Surrogate-model predictions (not first-principles results)

ML-r2SCAN+rVV10 predicts that amorphous Ba37Si33B30 oxide (remark: a learned potential made the glass) has a per-atom formation energy of -3.0 eV per atom.
ML-r2SCAN+rVV10 predicts that amorphous As32Ti10Te58 (remark: a learned potential made the glass) has a per-atom formation energy of 0.0 eV per atom.
ML-r2SCAN+rVV10 gives amorphous Ge30Ga70 (remark: a learned potential made the glass) a per-atom formation energy of 0.2 eV per atom.
ML-r2SCAN+rVV10 gives amorphous Al40Ta10Te50 (remark: a learned potential made the glass) a per-atom formation energy of -0.3 eV per atom.
ML-r2SCAN+rVV10 predicts that amorphous In10Ge12Te78 (remark: a learned potential made the glass) has a per-atom formation energy of 0.0 eV per atom.
ML-r2SCAN+rVV10 gives amorphous Si0.62Al0.29Ba0.09O0.792N0.648 (remark: a learned potential made the glass) a per-atom formation energy of -2.2 eV per atom.
ML-r2SCAN+rVV10 predicts that amorphous Ge46Sb14Te40 (remark: a learned potential made the glass) has a per-atom formation energy of 0.1 eV per atom.
ML-r2SCAN+rVV10 gives amorphous C68Si32 (mass density 2.344 g cm⁻³) (remark: a learned potential made the glass) a per-atom formation energy of 0.5 eV per atom.
ML-r2SCAN+rVV10 gives amorphous Hf56N20C24 (mass density 2.502 g cm⁻³) (remark: a learned potential made the glass) a per-atom formation energy of -1.0 eV per atom.
ML-r2SCAN+rVV10 predicts that amorphous 80GeO2-20TiO2 (mol%) (remark: a learned potential made the glass) has a per-atom formation energy of -2.0 eV per atom.
ML-r2SCAN+rVV10 predicts that amorphous Co56B44 oxide (remark: a learned potential made the glass) has a per-atom formation energy of -2.0 eV per atom.
ML-r2SCAN+rVV10 predicts that amorphous 69.3ZrO2-21.6La2O3-9.2Al2O3 (mol%) (remark: a learned potential made the glass) has a per-atom formation energy of -3.7 eV per atom.